Properties predicted by machine learning.

non-crystalline (Sr$_{0.59}$Ba$_{0.41}$)O by ML-r²SCAN+rVV10 (remark: a learned potential made the glass) -> density 4.90 g/cm³
cadmium tin phosphide (CdSnP$_2$) (space group I-42d, #122), cadmium vacancy hopping, ion charge: 2, path: the easiest by ML-HSE06 on a learned potential's paths -> migration barrier 1.20 eV
HfPd$_3$/AlGaN$_2$(10-10) contact by ML-r²SCAN with HSE06 band edges (remark: this method failed a lab check) -> electron barrier 1.83 eV
BaGaBi$_2$ (1 0 2) (space group I4/mmm, #139) by ML-r²SCAN+rVV10 -> surface energy 0.50 J/m2
CsPb$_2$CaTe$_2$ (01-11) (space group P-3m1, #164) by ML-r2SCAN -> work function 3.33 eV
tetragonal BaTiO$_3$(110)/Ca$_2$GeO$_4$(010) interface by ML-r²SCAN+rVV10 (remark: this method failed a lab check) -> work of separation 1.55 J/m²
Ti$_8$Ga$_2$Fe$_{13}$Si$_2$B$_{14}$ (11-20) (space group P3m1, #156) by ML-PBEsol -> work function 4.39 eV
Sr$_3$CuIrO$_6$ (space group C2/c, #15) by ML-r2SCAN (remark: without LO-TO splitting) -> highest zone-center phonon frequency 627 cm-1
amorphous Be0.7Hf0.3O1.3 on GaN by ML-r²SCAN with hybrid band edges (remark: a learned potential made the glass; this method failed a lab check) -> electron barrier 2.47 eV
PtTe$_2$ contact to single-layer PdS$_2$ by ML-r²SCAN+rVV10 with HSE06 band edges (remark: this method failed a lab check) -> electron barrier 0.48 eV
Nb8C4S3N (space group I-4) by ML-r2SCAN -> plasma frequency 3.57 eV
BeAl$_2$Si$_3$O$_{10}$ (space group P-1, #2) by ML-GW (G0W0@HSE06) -> predicted band gap 9.79 eV
La$_6$BiO$_{12}$ (11-20) (space group R-3, #148) by ML-r2SCAN -> surface energy 0.86 J/m2
In$_3$AlP$_4$ (space group P-43m, #215), interstitial nickel by an ML model of the study of a defect (r²SCAN, against HSE06's band edges) (remark: further charges may be stable) -> defect's formation energy in mid-gap, under the growth that favours it 1.92 eV
SrBe$_2$O$_3$ (space group P-3m1, #164), copper on the beryllium site by ML-r²SCAN with HSE06 band edges (remark: further charges may be stable) -> transition level above valence band (0/-1) 3.09 eV
Er$_2$ZrSc$_3$Al$_6$ (space group P-3m1, #164) by ML-r2SCAN -> plasma frequency 3.09 eV